Estimates from a network trained on simulations (not simulated directly).

Task: estimate the ML-r²SCAN result for MgCl2 in Pa-3.
Answer: elastic stiffness constant C44 24.1 GPa

Q: What does ML-r2SCAN+rVV10 give for BaAg2ZrTe4 in I222?
A: The elastic stiffness constant C44 is 8.8 GPa.

Task: estimate the ML-r²SCAN result for Ba2Cd16Pd in P42/nnm.
Answer: elastic stiffness constant C44 19.6 GPa

Task: estimate the ML-r2SCAN+U result for MgCrP2O7 in C2.
Answer: elastic stiffness constant C44 70.9 GPa

Task: estimate the ML-r²SCAN result for Ti5WPt4 in P4/mmm.
Answer: elastic stiffness constant C44 77.3 GPa

Task: estimate the ML-r²SCAN result for SrAgZn2Ga2 in P-3m1.
Answer: elastic stiffness constant C44 30.6 GPa

Q: What does ML-r²SCAN give for Sc7Cu2Te3Se2O4 in P-62m?
A: The elastic stiffness constant C44 is 29.7 GPa.

Task: estimate the ML-r2SCAN+rVV10 result for Be2SeS in R-3m.
Answer: elastic stiffness constant C44 32.3 GPa

Q: What does ML-r²SCAN give for La9C2Bi3 in P-3m1?
A: The elastic stiffness constant C44 is 26.3 GPa.

Q: What does ML-r²SCAN give for Mg3Pd4Ga in P4/mmm?
A: The elastic stiffness constant C44 is 68.8 GPa.

Task: estimate the ML-r²SCAN result for BaAg(SO4)2 in C2/m.
Answer: elastic stiffness constant C44 19.5 GPa

Task: estimate the ML-r²SCAN result for PbVF6 in P-1.
Answer: elastic stiffness constant C44 23.6 GPa

Q: What does ML-r2SCAN+rVV10 give for Sn2As2O7 in P-1?
A: The elastic stiffness constant C44 is 19.3 GPa.

Q: What does ML-r²SCAN give for AlGaGe2SbPd in P-6m2?
A: The elastic stiffness constant C44 is 20.8 GPa.

Task: estimate the ML-r²SCAN result for Ba2Tb2Cu2Sn2O11 in P4/mmm.
Answer: elastic stiffness constant C44 65.1 GPa

Q: What does ML-r²SCAN give for Rb2ZrPdF10 in P31m?
A: The elastic stiffness constant C44 is 13.7 GPa.

Q: What does ML-r²SCAN give for La2SePt3Ge4 in P-4m2?
A: The elastic stiffness constant C44 is 45.2 GPa.

Q: What does ML-r2SCAN+U give for CoSn2V3(BiO4)6 in P1?
A: The elastic stiffness constant C44 is 46.6 GPa.

Q: What does ML-r2SCAN+U give for S6Mn3RuO14 in Amm2?
A: The elastic stiffness constant C44 is 20.2 GPa.

Q: What does ML-r²SCAN give for Hf2RhPt in Pmc21?
A: The elastic stiffness constant C44 is 57.7 GPa.

Task: estimate the ML-r²SCAN result for YPdPtAg in P63mc.
Answer: elastic stiffness constant C44 40.9 GPa

Task: estimate the ML-r²SCAN result for Nb4NiAs in P4/mcc.
Answer: elastic stiffness constant C44 106.5 GPa

Task: estimate the ML-r2SCAN+rVV10 result for LuCoTe in F-43m.
Answer: elastic stiffness constant C44 56.8 GPa

Q: What does ML-r²SCAN give for La2MnPt9 in P4/mmm?
A: The elastic stiffness constant C44 is 66.1 GPa.

Task: estimate the ML-r²SCAN result for SrLaAl4 in R-3m.
Answer: elastic stiffness constant C44 44.6 GPa

Task: estimate the ML-r2SCAN+U result for ZnNiF4 in I41md.
Answer: elastic stiffness constant C44 43.9 GPa

Task: estimate the ML-r²SCAN result for YHfAl4SiGeRu in P4mm.
Answer: elastic stiffness constant C44 65.7 GPa

Q: What does ML-r2SCAN+rVV10 give for KAuCl4 in C2/c?
A: The elastic stiffness constant C44 is 7.8 GPa.

Q: What does ML-r²SCAN give for Sr5Yb3Si6Sn3 in Cccm?
A: The elastic stiffness constant C44 is 30.8 GPa.

Q: What does ML-r²SCAN give for Sc2Ta4Si5Tc4C2 in C2/m?
A: The elastic stiffness constant C44 is 112.9 GPa.

Q: What does ML-r²SCAN give for Ta4Mn3Nb2Si9 in P63/mmc?
A: The elastic stiffness constant C44 is 122.7 GPa.

Task: estimate the ML-r²SCAN result for V4NbMn5 in P4/mmm.
Answer: elastic stiffness constant C44 74.8 GPa